Learned estimates of DFT results for known or invented materials (not simulated directly)

Crystal & Space group & Functional & Predicted band gap [eV] \\
\hline
O4 Si1 Tc1 & C2/m & ML-DFT (r2SCAN) & 1.15 \\
Ir2 N2 Rh1 & Pnma & ML-DFT (PBEsol) & 0.00 \\